Estimates from a network trained on simulations for materials that may not exist:

vanadium trialuminide (Al3V) (#129), (101) surface plane / ML-RPBE / adsorption energy of N by RPBE: -1.33 eV